Rough figures, taken from calculations and perturbed at random.

For the 2D heterostructure BiOCl/InSe, the approximate r2SCAN+rVV10 with HSE06 band edges conduction band discontinuity ΔEc (positive if higher in BiOCl) is -0.56 eV.
We report the approximate r2SCAN+rVV10 with HSE06 band edges conduction band discontinuity ΔEc (positive if higher in PtS2) for PtS2 on HfSeS as about 0.2 eV.
For the conduction band discontinuity ΔEc (positive if higher in Bi2Se3) of the 2D heterostructure Bi2Se3/antimonene (remark: unreliable, as it has next to no gap), approximate r2SCAN+rVV10 with HSE06 band edges yields -1.51 eV.
Density functional theory with approximate r2SCAN+rVV10 with HSE06 band edges puts the conduction band discontinuity ΔEc (positive if higher in PdS2) for the 2D heterostructure PdS2/MoTe2 at -0.3 eV.
Method: approximate r2SCAN+rVV10 with HSE06 band edges; property: conduction band discontinuity ΔEc (positive if higher in Sb2Te2Se); structure: Sb2Te2Se on PtSTe; value: -0.7 eV.
Property: conduction band discontinuity ΔEc (positive if higher in PdS2); system: the 2D heterostructure PdS2/PtTeS; approximate r2SCAN+rVV10 with HSE06 band edges value: 1.10 eV.
Next is the 2D heterostructure BN/TeO2, where approximate r2SCAN+rVV10 with HSE06 band edges puts the conduction band discontinuity ΔEc (positive if higher in BN) at about 1.96 eV.
For a system consisting of SnS on CdPSe3, the approximate r2SCAN+rVV10 with HSE06 band edges conduction band discontinuity ΔEc (positive if higher in SnS) is 0.96 eV.
If approximate r2SCAN+rVV10 with HSE06 band edges is used for the 2D heterostructure MoSeS/Bi2Te3, the resulting conduction band discontinuity ΔEc (positive if higher in MoSeS) is 0.88 eV.
